LiSc₄Co₃Ir₈ [Pm3̄m, No. 221] was studied in ML-r2SCAN, where its largest local moment equals 2.1 μ_B. Within ML-r2SCAN, NiIn₂O₄ [P4₁22, No. 91] is found to have a maximum thickness-mode electromechanical coupling coefficient k_t² of 0.0 %.